Q: What does ML-GW (G0W0 from r²SCAN) give for GaHfCa$_4$N$_5$ (#83)?
A: The estimated lowest direct bandgap is 2.51 eV.

Q: What does ML-r²SCAN give for AgPd$_5$Mg$_2$ (#139)?
A: The atomization energy per atom is 3.77 eV per atom.

Q: What does ML-r²SCAN+rVV10 give for MnBr (#138)?
A: The estimated dE_g/d ln V is 1.71 eV.

Task: estimate the ML-r²SCAN result for U4CuGaC2 (P-6m2).
Answer: unscreened Drude plasma frequency ħω_p 2.06 eV

Q: What does ML-r²SCAN shifted to the HSE06 gap give for SnScAgS$_3$ (#63)?
A: The refractive index at 589 nm is 3.60.

Q: What does ML-r²SCAN shifted to the HSE06 gap give for Ti$_6$SiBi$_8$O$_{25}$ (#12)?
A: The zero-frequency electronic refractive index is 2.43.

Task: estimate the ML-r²SCAN+U shifted to the HSE06 gap result for CrPuNa$_2$O$_6$ (#139).
Answer: direct-transition absorption onset at α = 10 × 10⁴ cm⁻¹ 2.34 eV

Q: What does ML-r²SCAN give for Au$_5$AgGa$_4$AlBa$_3$ (#187)?
A: The N(E$_F$) is 0.554 per eV per atom.